Estimated by a model fitted to DFT

According to ML-predicted r2SCAN+rVV10, Im-3m W(110)/R-3m Ca2AsI(10-14) (remark: this method failed a lab check: work of separation) has an interface separation energy of 1.46 J/m2.